Surrogate-model predictions for materials that may not exist.

crystal; functional; remark; formation energy [eV/atom]
a-Ga₆Se₈S₈₆; ML-r²SCAN+D3; a learned potential made the glass; -0.03
amorphous Te24Ge14Se62; ML-r²SCAN+D3; a learned potential made the glass; -0.04
amorphous 83.7SiO₂-16.3Ta₂O₅ (mol%); ML-DFT (r2SCAN); a learned potential made the glass; -2.92
a-Ge₁₆As₁₅Ga₁₁Se₃₇Te₂₁; ML-r²SCAN+D3; a learned potential made the glass; -0.15
a-As₁₆Si₆Se₇₈; ML-r²SCAN+D3; a learned potential made the glass; -0.04
amorphous Sb79Ta14Sr7 oxynitride with 30% N; ML-DFT (r2SCAN); a learned potential made the glass; -1.50
amorphous Y53Si36Al11 oxide; ML-DFT (r2SCAN); a learned potential made the glass; -3.43
a-Si₀.₈₆Mg₀.₁₄O₀.₉₆₉N₀.₅₉₄; ML-DFT (r2SCAN); a learned potential made the glass; -2.12
a-Si₀.₇₂Al₀.₂₈O₁.₄₂₃N₀.₂₉₁; ML-DFT (r2SCAN); a learned potential made the glass; -2.58
a-Si₆Sb₈Te₈₆; ML-r²SCAN+D3; a learned potential made the glass; 0.08
amorphous Ir69Si31 oxynitride with 33% N; ML-DFT (r2SCAN); a learned potential made the glass; -1.63